Machine-learning estimates, not calculations

surrogate r2SCAN+rVV10 predicts that L10 NbIr(101) on hexagonal MoN(11-20) has a work of separation per unit area of 4.2 J/m^2.
surrogate r2SCAN+rVV10 gives Ce(001) deposited on Ta-ended TaN(0001) (ε-TaN type) (remark: this method has passed no lab check, and failed one on pairs that react) an interface separation energy of 4.1 J/m^2.